Values estimated by a neural network for possibly hypothetical materials:

orthorhombic LiTh<sub>2</sub>As<sub>3</sub>(110) surface [Immm, no. 71] by ML-r2SCAN → surface energy 0.8 J m-2
orthorhombic WO<sub>2</sub>(110) surface [Pbcn, no. 60] by ML-r2SCAN+U → surface energy 1.5 J m-2
monoclinic Tl<sub>2</sub>NpCl<sub>4</sub>F<sub>2</sub>(312) surface [C2/m, no. 12] by ML-r2SCAN+rVV10 → surface energy 0.2 J m-2
Y3VO5(OH)3 [P21/m], (20-1) surface by ML-r2SCAN+U → surface energy 0.8 J m-2
cubic Be<sub>4</sub>OS<sub>3</sub>(111) surface [P-43m, no. 215] by ML-r2SCAN → surface energy 0.9 J m-2
tetragonal Ba<sub>5</sub>Ga<sub>4</sub>Bi<sub>5</sub>(111) surface [P4nc, no. 104] by ML-r2SCAN+rVV10 → surface energy 0.6 J m-2
cubic Nd<sub>3</sub>PbC(310) surface [Pm-3m, no. 221] by ML-r2SCAN → surface energy 1.1 J m-2
monoclinic Ru<sub>3</sub>Ni<sub>2</sub>(21-1) surface [C2/m, no. 12] by ML-PBEsol → surface energy 2.6 J m-2
rhombohedral CuGa<sub>2</sub>Cr<sub>3</sub>S<sub>8</sub>(11-20) surface [R3m, no. 160] by ML-r2SCAN → surface energy 0.8 J m-2
tetragonal La<sub>4</sub>Ag<sub>2</sub>N(101) surface [I4/mmm, no. 139] by ML-r2SCAN → surface energy 0.8 J m-2
orthorhombic Al<sub>2</sub>GeSe(110) surface [Pna2<sub>1</sub>, no. 33] by ML-r2SCAN → surface energy 0.7 J m-2
hexagonal BaAg<sub>2</sub>Al<sub>3</sub>(10-10) surface [P6/mmm, no. 191] by ML-r2SCAN → surface energy 0.8 J m-2
orthorhombic Li<sub>2</sub>HfSe<sub>2</sub>S(105) surface [Immm, no. 71] by ML-r2SCAN → surface energy 0.4 J m-2
orthorhombic Sc<sub>6</sub>Hf<sub>2</sub>Nb(001) surface [Amm2, no. 38] by ML-PBEsol → surface energy 1.4 J m-2
TiSc3Ru4 [R-3m], (11-20) surface by ML-r2SCAN → surface energy 2.2 J m-2
cubic CsCaH<sub>3</sub>(210) surface [Pm-3m, no. 221] by ML-r2SCAN+rVV10 → surface energy 0.6 J m-2